Rough figures, taken from calculations and perturbed at random

| Compound | Space group | Case | Method | Transition level above valence band (0/-1) [eV] |
|---|---|---|---|---|
| 3C-SiC | F-43m | Al on Si's site next to B on Si's site | approximate DFT-HSE06 | 0.52 |